Estimates, from a fitted model

For each compound: ML-estimated electron effective mass [m_e]; ML-estimated band gap [electron volts]
Zn3GaBiO6: 0.51 2.75
InTmZn3O6: 0.294 3.23
Mg2Ge0.85Si0.15 (Fm-3m): 0.286 0.70
Sr0.3Pb0.7ZrO3: 0.57 3.73
HgTb2Te4: 0.175 0.75
KCdSb: 0.093 0.33
GeC: 0.376 2.58
LaSeBr: 1.20 2.88
AlZn3InO6: 0.289 3.39
LiGa5S8: 0.314 3.46
Pb0.68Sn0.32Se: 0.0501 0.08
Ba2HgS3: 0.457 2.43
SnS0.04Se0.96: 0.196 0.87
CaSnP2: 0.268 1.48
Hf2Se7Zn3: 0.478 1.30
Al0.045In0.005As1.9Te2.9: 0.125 0.69